ML estimates for possibly hypothetical materials (not simulated directly):

## a-Si₀.₅₈Y₀.₃₁Al₀.₁₁Ox
ML-DFT-r2SCAN results
remark: a learned potential made the glass
predicted gap with tail states: 4.69 eV

## B2 VTc (110)/sillenite Bi₁₂GeO₂₀ (110) stack
ML-r2SCAN+rVV10 with HSE06 band edges results
remark: this method failed a lab check
electron barrier: 1.14 eV

## rhodium (001)/scandium oxide (110) (bixbyite structure)
ML-r2SCAN+rVV10 results
remark: this method failed a lab check
work of separation: 1.67 J/m²

## Ba2Au2SnAs [P-6m2]
ML-r2SCAN+rVV10 results
shear modulus: 26.2 GPa

## amorphous SiO₂/HfO₂ interface with 3.6×10¹⁴ cations per cm² (50% Pa, 50% Ti) added as an oxide layer
ML-DFT-r2SCAN results
remark: a learned potential made the glass; this method failed a lab check; the HfO2 is largely crystalline
threshold shift: -0.150 V

## NbPd₃ in contact with InGaAs₂ (001)
ML-DFT-r2SCAN results
interface energy: 0.55 J/m²

## gallium telluride monolayer contacted by zirconium nitride (100)
ML-r2SCAN+rVV10 with HSE06 band edges results
remark: this method failed a lab check
electron barrier: 0.30 eV

## Nd₆O₁₃Sr₄ [#45]
ML-DFT-r2SCAN results
static dielectric constant: 18.9

## a-Se₀.₆₄P₀.₁₉Sb₀.₁₃As₀.₀₄
ML-r2SCAN with HSE06's shift results
remark: a learned potential made the glass; this method failed a lab check
predicted Tauc gap: 1.54 eV

## HfMo₅N₉ (136̄) [#8]
ML-DFT-r2SCAN results
surface energy: 1.93 J/m²

## Sr4Ti11O26 [P1]
ML-DFT-r2SCAN results
remark: without LO-TO splitting
highest zone-center phonon: 865 cm⁻¹

## Hf₂Pd in contact with silicon (110), with segregated Sb
ML-DFT-r2SCAN results
interface energy: 0.45 J/m²

## double perovskite Ca₂MgO₆W, lanthanum incorporated on the calcium sublattice (La_Ca)
ML-r2SCAN with HSE06 band edges results
remark: further charges may be stable
transition level above valence band (+1/0): 4.00 eV

## zirconium diselenide monolayer contacted by tantalum diselenide
ML-r2SCAN+rVV10 with HSE06 band edges results
remark: this method failed a lab check
electron barrier: 0.64 eV

## ruthenium (0001)/titanium carbide (001) (rock salt structure)
ML-r2SCAN+rVV10 results
remark: this method failed a lab check
work of separation: 3.80 J/m²

## BaP₈ [#2], sulfur interstitial (Sᵢ), in the growth environment that most promotes this defect
ML-r2SCAN with HSE06 band edges results
remark: further charges may be stable
formation energy with Fermi level in mid gap: 1.29 eV